Machine-learning estimates for materials that may not exist (not first-principles results)

ML-DFT-r2SCAN gives ZrNi4 [I4/m] an imaginary dielectric function ε_2(633 nm) of 27.3.
ML-DFT-r2SCAN predicts that Al3 Ru1 Sc2 [P4/mmm, no. 123] has a DOS(E_F) (with SOC) of 0.402 per eV per atom.